Machine-learning estimates, not calculations

Within surrogate r2SCAN+rVV10, NaCl-type TbTe (100) on a hexagonal YGa2 (0001) substrate is found to have a separation work of 1.52 J m-2. Within surrogate r2SCAN+rVV10, cubic ZrRh3 (100) on an orthorhombic TaNi3 (010) substrate is found to have a separation work of 4.88 J m-2. Within surrogate r2SCAN+rVV10, hexagonal BaNiO3 (11-20) on an orthorhombic Li2PdO2 (001) substrate is found to have a separation work of 0.81 J m-2. Within surrogate r2SCAN+rVV10, tetragonal MoB (001) on a cubic Fe (100) substrate is found to have a separation work of 4.91 J m-2. trigonal Ag2F (01-11) on a cubic BaF2 (110) substrate was studied in surrogate r2SCAN+rVV10 (remark: this method failed a lab check: work of separation), where its separation work equals 0.64 J m-2. Within surrogate r2SCAN+rVV10, hexagonal Sc5Si3 (0001) on an α-W (110) substrate is found to have a separation work of 4.09 J m-2. Within surrogate r2SCAN+rVV10, the RuAl (110)/orthorhombic perovskite-type YAlO3 (010) interface (remark: this method failed a lab check: a work of adhesion's change between two substrates) is found to have an ideal work of separation (W_sep) of 2.36 J m-2. Within surrogate r2SCAN+rVV10, tetragonal TaRu (110) on a monoclinic Pd7Se2 (001) substrate is found to have a separation work of 4.01 J m-2. cubic LuRh2 (111) on a hexagonal Tc (10-11) substrate was studied in surrogate r2SCAN+rVV10, where its separation work equals 4.95 J m-2. Fm-3m Pb(100) on R-3c Fe2O3(0001) was studied in surrogate r2SCAN+rVV10 (remark: this method failed a lab check: work of separation), where its separation work equals 1.19 J m-2. Cmcm Pd3S(110) on Fm-3m NbC(100) was studied in surrogate r2SCAN+rVV10, where its separation work equals 2.24 J m-2. Within surrogate r2SCAN+rVV10, orthorhombic Ag3Sn (100) on a cubic RuAl (100) substrate is found to have a separation work of 3.45 J m-2.